Approximate values from a learned model for real and hypothetical materials

SnS (Pnma), S vacancy | ML-DD-RSH-CAM (remark: further charges may be stable) | transition level above valence band (0/-1) 0.90 eV
A-type sesquioxide-type La2O3(0001) with a Mg(0001) overlayer | ML-r2SCAN+rVV10 (remark: this method failed a lab check) | work of separation 0.72 J/m²